Estimates for ideal, clean interfaces

Within estimated r2SCAN+rVV10, Pnma IrSi(101) on Fm-3m PbS(100) (remark: this method failed a lab check: work of separation) is found to have a W$_{sep}$ of 1.31 J/m2. Within estimated r2SCAN+rVV10, the Sr-terminated orthorhombic perovskite-type SrZrO$_{3}$(010)/La(001) interface (remark: this method failed a lab check: a work of adhesion's change between two substrates) is found to have a W$_{sep}$ of 1.18 J/m2. Within estimated r2SCAN+rVV10, the PtSe$_{2}$(0001)/Ca$_{3}$SnO(110) interface (remark: this method failed a lab check: work of separation) is found to have a W$_{sep}$ of 0.98 J/m2. Pd(111) on SiO2(100) (rutile structure) was studied in estimated r2SCAN+rVV10 (remark: this method failed a lab check: a work of adhesion's change between two substrates), where its W$_{sep}$ equals 0.5 J/m2.